Ni8RuSe8 (Fm-3m); ML-r²SCAN; spin polarisation at Fermi level: 18 %